# Machine-learning estimates for known or invented materials (not calculations)

ML-r²SCAN run on Th3P3S in R3c, no. 161 finished: bulk modulus K = 106 GPa
ML-r²SCAN run on BaY2(SeO3)4 in P-1, no. 2 finished: estimated band gap = 4.7 eV